Within ML-HSE06 hybrid DFT, the (100) surface plane of orthorhombic LuAlO3 (from the bulk band edges) is found to have an ionization energy of 7.84 eV.
a PtIn2/AlGaN2(000-1) stack was studied in ML-r2SCAN with HSE06 band edges (remark: this method failed a lab check), where its Schottky barrier Φn equals 2.89 eV.
KBiGeTe3 (#166) (at 300 K) was studied in ML-r2SCAN+rVV10, where its isotope-pure lattice thermal conductivity (LTC) equals 0.93 W/(m K).
Within ML-r2SCAN meta-GGA, SrCaLaIn3 (#127) is found to have a bare plasma frequency ωpl of 3.57 eV.
Within ML-r2SCAN meta-GGA, NaIO3 (#173) (remark: without LO-TO splitting) is found to have a highest optical phonon frequency at Γ of 801 1/cm.
Ca3BiN(100) on top of SrGeTeO6(0001) was studied in ML-r2SCAN+rVV10 (remark: this method failed a lab check), where its work of separation per unit area equals 1.44 J m-2.
La3Ti21B28Pt4C16 (#160) was studied in ML-r2SCAN meta-GGA, where its K0 equals 239 GPa.
NiAs2 on InP(001) was studied in ML-r2SCAN meta-GGA, where its interfacial energy σ equals 0.91 J m-2.
Within ML-r2SCAN+rVV10, As–Sb–Se glass (31 at.% As, 10 at.% Sb and 59 at.% Se) (remark: a learned potential made the glass) is found to have an E-modulus of 15.8 GPa.
Within ML-r2SCAN+U, Rb2Ni(H2P2O7)2·2H2O (P-1) (remark: without LO-TO splitting) is found to have a highest optical phonon frequency at Γ of 3487 1/cm.
Within ML-r2SCAN+rVV10 with HSE06 band edges, SrTiO3(100)/NaYS2(0001) is found to have a valence-band offset (SrTiO3 minus NaYS2) of -1.43 eV.
the NbC(100)–1L Bi2Se3 interface was studied in ML-r2SCAN+rVV10 with HSE06 band edges (remark: this method failed a lab check), where its Schottky barrier Φn equals -0.89 eV.
the Ag(110)–1L PdSe2 interface was studied in ML-r2SCAN+rVV10 with HSE06 band edges (remark: this method failed a lab check), where its Schottky barrier Φn equals 0.69 eV.
Within ML-HSE06 hybrid DFT, UB4O8 (#34) is found to have a predicted electronic band gap of 3.06 eV.
Mo(110) on top of MoB2(01−12) (rhombohedral MoB2 type) was studied in ML-r2SCAN+rVV10 (remark: this method failed a lab check), where its interface separation energy equals 4.48 J m-2.
Within ML-r2SCAN+U, with HSE06's ε∞, VMoAsO6 (#19) is found to have a static relative permittivity of 13.3.
ordered Be5SbTe4Se0.5S0.5 (#160) (temperature: 300) was studied in ML-r2SCAN meta-GGA, where its isotopically pure average lattice thermal conductivity at 300 K (r2SCAN, BTE) equals 34 W/(m K).
Tm4AlS3 (I4/mmm) was studied in ML-r2SCAN+rVV10 (remark: 4f levels left out), where its predicted electronic band gap equals 0.00 eV.
The (110) surface plane of Sr2Y2O5 (#58) was studied in ML-r2SCAN meta-GGA, where its E_surf equals 1.05 J m-2.
Within ML-r2SCAN+rVV10, SiPBOx glass (Si:P:B = 55:39:6) (remark: a learned potential made the glass) is found to have an E-modulus of 57 GPa.
Within ML-r2SCAN with HSE06 band edges, a HfC/Ga2AsSb(001) stack (remark: this method failed a lab check) is found to have a Schottky barrier Φn of 0.02 eV.
Within ML-r2SCAN meta-GGA, the (010) surface plane of Sb2(MoO3)2(MoO4) (#15) is found to have an ionization energy of 5.74 eV.
amorphous W74Ta9Si17 was studied in ML-r2SCAN meta-GGA (remark: a learned potential made the glass), where its energy of formation from the elements equals 0.22 eV/atom.
non-crystalline Mo–Zr–Al–Y (50 at.% Mo, 20 at.% Zr, 18 at.% Al and 12 at.% Y) was studied in ML-r2SCAN meta-GGA (remark: a learned potential made the glass; the modulus is about 15% above a fully relaxed glass's), where its E-modulus equals 103 GPa.